InLa3N2 in P63/mmc, (10-10) surface; an ML model of the study of adsorption in HSE06+D4 (starting from r²SCAN's structures); adsorption energy of H2O by HSE06+D4: -0.8 eV
TiMnC2 in P63/mmc, (10-12) surface; ML-RPBE; adsorption energy of OH by RPBE: -1.3 eV